Estimates, from a fitted model

compound | ML-estimated E_g [eV]
GaSb0.1As0.9 | 1.13
Ga₂SnGe₀.₉Si₀.₁S₆ | 2.21
Ca₂BaBr₂O₂ | 5.38
Pr₃WCl₃Se₆ | 1.60
Ga1.8GeIn0.2Li2S6 | 3.56
Mg₂Ge₀.₃₂Si₀.₆₈ | 0.75
Hf2ON2 | 2.90
Ca4Ta2O9 | 4.81
MoSe₁.₉As₀.₁ | 1.34
Na₀.₇₅Ag₀.₂₅GaGe₃Se₈ | 2.25
Zn₅.₃₁GaSn₀.₆₉O₈ | 3.00
Cs₀.₇₅Rb₀.₂₅EuPS₃ | 1.96
Sm₅SrRbO₉ | 4.85
NiY₂S₄ (Fd-3m, no. 227) | 1.27
Pr₄ZrSe₄O₄ | 1.30
CsNd2Ag3Se5 | 1.75